ML estimates for known or invented materials

amorphous Al49Si40Sc11 oxynitride with 25% N | ML-r2SCAN meta-GGA (remark: a learned potential made the glass) | formation energy -2.6 eV atom⁻¹
CsTaWN4 (cesium tantalum tungsten nitride) (P-3m1, #164) | ML-r2SCAN meta-GGA | hole mass 1.1 m₀
amorphous tantalum titanium aluminum oxide (Ti/(Ta+Ti+Al) = 0.34, Al/(Ta+Ti+Al) = 0.09) | ML-r2SCAN+rVV10 (remark: a learned potential made the glass) | Young's modulus of elasticity 99 GPa
CdAs2 (cadmium arsenide) (I4122, #98), paired As-on-Cd and Cd-on-As antisites, charge: 0 | ML-r2SCAN+rVV10 | E_f (close antisite pair) 2.3 eV
SrThS3 (strontium thorium sulfide) (Pnma, #62), (001) facet | ML-r2SCAN+rVV10 | E_surf 0.8 J m⁻²
Ce3Sn7 (Cmmm), (221) surface | ML-r2SCAN meta-GGA | E_surf 0.8 J m⁻²
Ca4Al3ZnCuSi3Pd4 (R3m) | ML-r2SCAN meta-GGA | unscreened plasma frequency 4.7 eV
amorphous zinc tungsten tin germanium oxide (W/(Zn+W+Sn+Ge) = 0.29, Sn/(Zn+W+Sn+Ge) = 0.21, Ge/(Zn+W+Sn+Ge) = 0.13) | ML-r2SCAN with HSE06's shift (remark: a learned potential made the glass; this method failed a lab check) | estimated Tauc gap 3.9 eV
amorphous SiO2/HfO2 gate stack with 75% Sn–25% Tm oxide dipole layer | ML-r2SCAN meta-GGA (remark: a learned potential made the glass; this method failed a lab check; the HfO2 is largely crystalline) | threshold voltage shift ΔVth -0.07 V
B2 S1 Se1 (R3m, #160) | ML-HSEsol | estimated energy band gap 2.6 eV
OsPt/amorphous Al2O3 | ML-r2SCAN meta-GGA (remark: a learned potential made the glass) | work of adhesion Wad for rigid separation 1.4 J m⁻²
Sr5Ge3 on α-Ga2O3(0001) | ML-r2SCAN with HSE06 band edges (remark: this method failed a lab check) | φBn 0.2 eV
HfMg3Tl2F12 (I-42m) | ML-r2SCAN meta-GGA | CBM effective mass 1.5 m₀
La1 Na1 O4 Si1 (Pnma, #62) | ML-r2SCAN meta-GGA | enthalpy of formation -3.2 eV atom⁻¹
crystalline MgNb/amorphous HfSiO4 | ML-r2SCAN meta-GGA (remark: a learned potential made the glass; this method failed a lab check) | effective workfunction Φ_eff 3.8 eV
Hf4MnBi2N4 (P63/m), (10-12) surface | ML-r2SCAN meta-GGA | electron work function 3.7 eV
As1 C2 S3 Sc6 (C2/m, #12), paired Sc-on-As and As-on-Sc antisites, charge: 0 | ML-r2SCAN meta-GGA | E_f (close antisite pair) 6.7 eV
junction between In0.0625Al0.0625Ga0.875Sb and AlP, strained to ZnSe (001) | ML-HSE06+SOC (remark: this method failed a lab check) | Ev(first layer) - Ev(second layer) 2.0 eV
C1 O2 Zr3 (P-3m1, #164), (10-11) facet | ML-r2SCAN meta-GGA | electron work function 2.9 eV
Cs5CuP2 (cesium copper phosphide) (P63/mmc, #194), (20-21) facet | ML-r2SCAN+rVV10 | E_surf 0.3 J m⁻²
Al6AsP5 (P31m) | ML-r2SCAN meta-GGA | estimated energy band gap 2.0 eV
S20H10Br2N2 (C2/c) | ML-r2SCAN+rVV10 | CBM effective mass 4 m₀
GaAl2As3 (gallium aluminum arsenide) (Cc, #9), (101) facet | an ML model of the study of adsorption in HSE06 (starting from r2SCAN+rVV10's structures) | O adsorption energy (HSE06) 0.4 eV
a-P–Te–Se (11 at.% P, 34 at.% Te and 55 at.% Se) | ML-r2SCAN+rVV10 (remark: a learned potential made the glass) | density 4.7 g/cm³